{"compound": "orthorhombic F₇Na₃Ni₂", "space_group": "Cmmm", "method": "ML-HSE06", "predicted direct band gap [eV]": 6.16}